# Values estimated by a neural network for real and hypothetical materials (not calculations)

With ML-HSE06, we obtain for tetragonal Na₂CaMnBr₆ (space group #131) a predicted band gap of 4.95 eV.
Calculations on Ca(001) on AlN(10−10) (wurtzite structure) with ML-r²SCAN+rVV10 with HSE06 band edges yield a φBn of 2.44 eV.